| crystal | symmetry | theory | largest energy harvesting figure of merit e31,f²/ε [GPa] |
|---|---|---|---|
| LiTlHPO3 | C2, #5 | ML-r2SCAN+rVV10 and r2SCAN | 0.53 |
| CdBeO2 | I-42d | ML-DFT (r2SCAN) | 14.31 |